ZnSiAsP in Cc, Zn on the P site, in the growth regime where the defect forms most readily
functional: ML-r²SCAN with HSE06 band edges
remark: further charges may be stable
formation energy with the Fermi level at midgap: 2.27 eV

CaGeO3 in Pnma, interstitial H atom, in the growth regime where the defect forms most readily
functional: ML-r²SCAN with HSE06 band edges
remark: further charges may be stable
formation energy with the Fermi level at midgap: 0.50 eV

GaSe in R3m, I atom occupying a Se lattice site, in the growth regime where the defect forms most readily
functional: ML-r²SCAN+rVV10 with HSE06 band edges
remark: further charges may be stable
formation energy with the Fermi level at midgap: 1.42 eV

Bi2Se3 in C2/m, Sn on Bi's site, in the growth that favours it most
functional: ML-r²SCAN+rVV10 with HSE06 band edges
remark: further charges may be stable
formation energy with the Fermi level at midgap: 0.39 eV

Ca2CuUS5 in Cmc2_1, S vacancy, in the growth regime where the defect forms most readily
functional: ML-r²SCAN+rVV10 with HSE06 band edges
remark: further charges may be stable
formation energy with the Fermi level at midgap: 1.49 eV

Li2O in Pn-3m, Ni atom occupying a Li lattice site, in the growth regime where the defect forms most readily
functional: ML-r²SCAN with HSE06 band edges
remark: further charges may be stable
formation energy with the Fermi level at midgap: 1.77 eV

AgCuTiS3 in P2_1/m, Ti on the Ag site, in the growth regime where the defect forms most readily
functional: ML-r²SCAN with HSE06 band edges
remark: further charges may be stable
formation energy with the Fermi level at midgap: 1.84 eV

Cs3NdO3 in C2/m, native Cs interstitial, in the growth regime where the defect forms most readily
functional: ML-r²SCAN with HSE06 band edges
remark: further charges may be stable
formation energy with the Fermi level at midgap: 0.58 eV

AgCSN5 in P2_1/c, native Ag interstitial
functional: an ML model of the study of a defect (r²SCAN, against HSE06's band edges, with one trapped carrier's self-interaction removed)
remark: further charges may be stable
E_form (mid-gap Fermi level, growth conditions favoring the defect): 1.31 eV

AlF3 in R-3c, Cl on F's site, in the growth that favours it most
functional: ML-r²SCAN with HSE06 band edges
remark: further charges may be stable
formation energy with the Fermi level at midgap: 1.29 eV

LuNbO4 in C2/c, B atom occupying a Nb lattice site
functional: an ML model of the study of a defect (r²SCAN, against HSE06's band edges, with one trapped carrier's self-interaction removed)
remark: further charges may be stable
E_form (mid-gap Fermi level, growth conditions favoring the defect): 1.18 eV

Li2InSb2As in P1, O atom occupying an As lattice site, in the growth regime where the defect forms most readily
functional: ML-r²SCAN+rVV10 with HSE06 band edges
remark: further charges may be stable
formation energy with the Fermi level at midgap: 2.45 eV